Surrogate-model predictions

Calculations on Mg on Hf's site next to interstitial vanadium (V, which isn't a vacancy) in monoclinic HfO2 (P21/c) with ML-predicted HSE06 (remark: shallow levels aren't counted) yield a transition level above valence band (+3/+1) of 0.48 eV.